Estimates, from a fitted model

# ML-estimated longitudinal acoustic velocity [km/s]; ML-estimated Debye temperature [K]; ML-estimated bulk modulus B [GPa]; ML-estimated melting point [K]; ML-estimated thermal conductivity κ [W/(m K)]
AuCa3Co9Mg2Sn18 = 4.37 288 93 1100 5.8
Ti3Tl2S2 = 4.03 230 81 1500 3.2
GdPt0.54Zn1.46 = 3.69 236 86 1500 14
BaAlSiO = 5.3 348 69 1500 2.6
Na6AlF9 = 5.3 445 45.4 1100 3.3
Mg2Si0.39Sn0.6Bi0.0097P0.0003 = 5.7 407 46.6 1200 3.7
H8IrC3 = 3.43 273 17.1 420 3.4
Ir2S3O12 = 4.80 364 62 1000 7.6
Ca2.99Mg0.01Ga1.92Al0.08Si3O12 = 8.4 711 158 1900 5.3
CoHTi = 6.9 506 172 1400 23
Fe0.2Co0.8 = 5.7 433 174 1700 100
Be2ZrO4 (R-3) = 8.8 755 188 2200 7.4
ZrFeBi2Ru2 = 4.23 240 124 1300 4.5
Si4Ir2Pd5Pt2 = 4.85 276 210 1500 13
Yb2Mo3 = 3.92 231 118 1600 18
Ba0.42Ni4Sb6.58Ge5.42 = 4.53 299 90 1000 16
K2WI6 = 2.05 104 13.0 780 0.67
Sc4S3 = 6.8 444 96 2000 15
ZrC0.89O0.11 = 8.2 675 219 3500 28
EuTmIn3 = 3.22 182 49.9 1300 11
RbAuN2 = 2.57 158 22.8 740 2.0
FeGeO = 5.3 371 101 1200 6.0
Sr(HO)2 = 4.34 337 31.8 1000 8
gold(III) sulfide (Au2S3) = 2.63 165 30.5 760 3.1
Sr3Cr2(SiO4)3 = 7.3 607 146 2100 3.7
Ce0.03Gd0.97 = 2.91 175 37.4 1500 6.6
Co4PSZr2 (I4/mcm, #140) = 6.2 427 176 1800 9
Cu2.79Ag0.21SbSe4 = 3.90 232 62 860 1.9
CoAg4 (I4/mmm, #139) = 3.86 230 107 1000 56
Rb2Li3MnCl9 = 3.22 196 16.6 600 0.8
Ca0.8Eu0.2I2 = 2.60 132 16.4 940 0.9
InGeSe3 = 3.14 188 38.2 1000 1.5